Estimated by a model fitted to DFT

m-hafnium oxide, scandium dopant on a hafnium site next to a boron dopant on a hafnium site; surrogate HSE06; complex binding energy (E$_{F}$ at the CBM, energy cost of separating the pair): -0.39 eV
β-Ga2O3 (space group C2/m), C on O's site next to interstitial Na; ML-predicted HSE06; complex binding energy ($\mathrm{C_{O}}^{••••}$ + $\mathrm{Na_{i}}^{•}$ → ($\mathrm{C_{O}}$-$\mathrm{Na_{i}}$)$^{•••••}$, energy cost of separating the pair): -1.52 eV
wurtzite gallium nitride (space group P6$_{3}$mc), chlorine interstitial next to a selenium dopant on a nitrogen site; ML-estimated HSE06; complex binding energy (neutral defects, energy cost of separating the pair): 1.2 eV
InGaZnO4 (space group P2/m), Li on Zn's site next to Mg on Ga's site, an ordered alloy; surrogate HSE06; complex binding energy ($\mathrm{Li_{Zn}}^{•}$ + $\mathrm{Mg_{Ga}}^{×}$ → ($\mathrm{Li_{Zn}}$-$\mathrm{Mg_{Ga}}$)$^{•}$, energy cost of separating the pair): 0.35 eV
4H-silicon carbide, oxygen interstitial next to the lithium interstitial; ML-predicted HSE06; complex binding energy (neutral defects, energy cost of separating the pair): 1.06 eV
alpha-alumina, cadmium dopant on an aluminum site next to a beryllium dopant on an aluminum site; estimated HSE06; complex binding energy ($\mathrm{Be_{Al}}^{×}$ + $\mathrm{Cd_{Al}}^{×}$ → ($\mathrm{Be_{Al}}$-$\mathrm{Cd_{Al}}$)$^{×}$, energy cost of separating the pair): 0.72 eV